Q: What does ML-r²SCAN+rVV10 with HSE06 band edges give for the ZnTe(110)/NiPS₃(001) heterointerface?
A: The valence offset (film less substrate) is 1.36 eV.

Task: estimate the ML-HSE06 result for GaSmTe₂ [P2₁/c] (remark: 4f levels left out).
Answer: predicted band gap 0.97 eV